Rough figures, taken from calculations and perturbed at random

{"formula": "diamond cubic Si", "sg": "Fd-3m", "case": "defect pair of a substitutional germanium impurity and a substitutional germanium impurity (Ge(Si)–Ge(Si))", "xc": "approximate HSE06 hybrid DFT", "complex binding energy for neutral pair from neutral constituents (positive means attraction) [eV]": 0.11}
{"formula": "HfZrO4", "sg": "Pc", "case": "defect pair of nitrogen incorporated on the oxygen sublattice and lanthanum incorporated on the hafnium sublattice (N(O)–La(Hf)), atomically ordered alloy", "xc": "approximate HSE06 hybrid DFT", "complex binding energy for La(Hf)′ + N(O)• ⇌ (La(Hf)–N(O))× (positive means attraction) [eV]": 0.55}
{"formula": "4H-SiC", "sg": "P63mc", "case": "N on C's site next to S on C's site", "xc": "approximate HSE06 hybrid DFT", "complex binding energy for neutral pair from neutral constituents (positive means attraction) [eV]": 0.21}
{"formula": "monoclinic HfO2", "sg": "P2_1/c", "case": "defect pair of hydrogen at an interstitial site and barium incorporated on the hafnium sublattice (H(i)–Ba(Hf))", "xc": "approximate HSE06 hybrid DFT", "remark": "the host may rearrange around Ba_Hf(0)", "complex binding energy for neutral pair from neutral constituents (positive means attraction) [eV]": 4.53}
{"formula": "θ-Al2O3", "sg": "C2/m", "case": "N on O's site next to Si on Al's site", "xc": "approximate HSE06 hybrid DFT", "complex binding energy for neutral pair from neutral constituents (positive means attraction) [eV]": 4.59}
{"formula": "B3 AlAs", "case": "defect pair of silicon incorporated on the aluminum sublattice and silicon incorporated on the aluminum sublattice (Si(Al)–Si(Al))", "xc": "approximate HSE06 hybrid DFT", "complex binding energy for Si(Al)• + Si(Al)• + 2 e⁻ ⇌ (Si(Al)–Si(Al))× (positive means attraction) [eV]": 0.36}
{"formula": "bixbyite In2O3", "sg": "Ia-3", "case": "Ga on In's site next to a vacancy of In", "xc": "approximate HSE06 hybrid DFT", "complex binding energy for neutral pair from neutral constituents (positive means attraction) [eV]": 0.65}
{"formula": "InGaZnO4", "sg": "P2/m", "case": "defect pair of magnesium incorporated on the zinc sublattice and aluminum incorporated on the zinc sublattice (Mg(Zn)–Al(Zn)), atomically ordered alloy", "xc": "approximate HSE06 hybrid DFT", "complex binding energy for p-type limit, EF = Ev (positive means attraction) [eV]": -0.16}
{"formula": "zinc-blende BN", "case": "defect pair of a nitrogen monovacancy and sulfur incorporated on the nitrogen sublattice (V(N)–S(N))", "xc": "approximate HSE06 hybrid DFT", "remark": "S_N–v_N(0) can rearrange into a lower defect; S_N–v_N can rearrange into a lower defect; v_N can rearrange into a lower defect", "complex binding energy for neutral pair from neutral constituents (positive means attraction) [eV]": 3.24}
{"formula": "low quartz (SiO2)", "case": "defect pair of magnesium incorporated on the silicon sublattice and carbon incorporated on the oxygen sublattice (Mg(Si)–C(O))", "xc": "approximate HSE06 hybrid DFT", "remark": "C_O–Mg_Si(+2) has rearranged away from the named sites; C_O–Mg_Si(+2) may not be converged; the host may rearrange around Mg_Si(+1); a lower state of Mg_Si(+1) may be missing", "complex binding energy for p-type limit, EF = Ev (positive means attraction) [eV]": 7.61}
{"formula": "sinoite (Si2N2O)", "case": "defect pair of fluorine incorporated on the oxygen sublattice and fluorine incorporated on the oxygen sublattice (F(O)–F(O))", "xc": "approximate HSE06 hybrid DFT", "complex binding energy for n-type limit, EF = Ec (positive means attraction) [eV]": -0.02}
{"formula": "wurtzite AlN", "sg": "P6_3mc", "case": "defect pair of hydrogen at an interstitial site and beryllium incorporated on the aluminum sublattice (H(i)–Be(Al))", "xc": "approximate HSE06 hybrid DFT", "complex binding energy for Be(Al)′ + H(i)′ ⇌ (Be(Al)–H(i))′′ (positive means attraction) [eV]": -0.52}
{"formula": "wurtzite GaN", "sg": "P63mc", "case": "Mg on Ga's site next to Sc on Ga's site", "xc": "approximate HSE06 hybrid DFT", "complex binding energy for Mg(Ga)′ + Sc(Ga)× ⇌ (Mg(Ga)–Sc(Ga))′ (positive means attraction) [eV]": 0.08}
{"formula": "zincite (ZnO)", "case": "defect pair of a zinc monovacancy and fluorine incorporated on the oxygen sublattice (V(Zn)–F(O))", "xc": "approximate HSE06 hybrid DFT", "complex binding energy for F(O)• + V(Zn)′ ⇌ (F(O)–V(Zn))× (positive means attraction) [eV]": 1.4}
{"formula": "cubic diamond (C)", "case": "defect pair of a substitutional tin impurity and a substitutional magnesium impurity (Sn(C)–Mg(C))", "xc": "approximate HSE06 hybrid DFT", "complex binding energy for Mg(C)′′ + Sn(C)× ⇌ (Mg(C)–Sn(C))′′ (positive means attraction) [eV]": 0.5}
{"formula": "monoclinic ZrO2", "case": "defect pair of nitrogen incorporated on the oxygen sublattice and germanium incorporated on the zirconium sublattice (N(O)–Ge(Zr))", "xc": "approximate HSE06 hybrid DFT", "complex binding energy for Ge(Zr)′′ + N(O)′ ⇌ (Ge(Zr)–N(O))′′′ (positive means attraction) [eV]": -0.81}
{"formula": "beta-Si3N4", "case": "defect pair of a nitrogen monovacancy and carbon incorporated on the silicon sublattice (V(N)–C(Si))", "xc": "approximate HSE06 hybrid DFT", "remark": "C_Si–v_N can rearrange into a lower defect", "complex binding energy for neutral pair from neutral constituents (positive means attraction) [eV]": 2.59}
{"formula": "2H-WS2", "sg": "P6_3/mmc", "case": "defect pair of a sulfur monovacancy and tantalum incorporated on the tungsten sublattice (V(S)–Ta(W))", "xc": "approximate HSE06 hybrid DFT", "complex binding energy for n-type limit, EF = Ec (positive means attraction) [eV]": -0.31}
{"formula": "zinc-blende ZnTe", "case": "defect pair of phosphorus incorporated on the tellurium sublattice and chlorine incorporated on the tellurium sublattice (P(Te)–Cl(Te))", "xc": "approximate HSE06 hybrid DFT", "complex binding energy for Cl(Te)• + P(Te)′ ⇌ (Cl(Te)–P(Te))× (positive means attraction) [eV]": 0.12}
{"formula": "monoclinic Ga2O3", "case": "defect pair of zinc incorporated on the gallium sublattice and magnesium incorporated on the gallium sublattice (Zn(Ga)–Mg(Ga))", "xc": "approximate HSE06 hybrid DFT", "complex binding energy for Mg(Ga)′ + Zn(Ga)× ⇌ (Mg(Ga)–Zn(Ga))′ (positive means attraction) [eV]": -0.14}